Rough figures, taken from calculations and perturbed at random

## α-Al2O3, complex of Zr on the Al sublattice and Zr occupying one Al site at nearest-neighbour separation
approximate HSE06 results
binding energy when E_F lies at mid-gap: -0.61 eV

## α-quartz SiO2, empty O lattice site paired with the H_i defect at nearest-neighbour distance
approximate HSE06 results
remark: v_O–H_i(+3) is lower with its parts further apart; v_O–H_i(+3) may not be converged
binding energy (positive if they attract) (Fermi level at the valence band's top): -1.4 eV

## monoclinic ZrO2, Sr at a site normally held by Zr with Sr substituting for Zr as its nearest neighbour
approximate HSE06 results
remark: the host may rearrange around Sr_Zr–Sr_Zr(-2); the host may rearrange around Sr_Zr(0)
pair binding energy (Sr_Zr(-2) + Sr_Zr(0) → Sr_Zr–Sr_Zr(-2)): 0.56 eV

## HfO2 (space group Pca21), C_O-Sr_Hf pair
approximate HSE06 results
pair binding energy at total charge -4: -1.99 eV

## cubic GaAs, nearest-neighbour configuration of O at a site normally held by As and one Sn atom in place of a host Ga atom
approximate HSE06 results
binding energy (positive if they attract) (between neutral defects): 1.84 eV

## C (space group Fd-3m), Al on C's site next to a vacancy of C
approximate HSE06 results
pair binding energy at total charge -2: 6.15 eV

## wurtzite ZnO, first-neighbour pair formed by a vacant Zn site and the Mg-on-Zn substitution
approximate HSE06 results
pair binding energy (Mg_Zn(0) + v_Zn(0) → Mg_Zn–v_Zn(0)): -0.18 eV